A neutral U vacancy defect (v_{U}) in UZrC₂ (I4₁/amd) (U-rich conditions) was studied in ML-r2SCAN, where its defect formation enthalpy ΔHf equals 4.5 eV.